Predictions of a model fitted to DFT:

formula	theory	remark	eWF [eV]
TaV on amorphous Al2O3	ML-r2SCAN	a learned potential made the glass; this method failed a lab check	3.83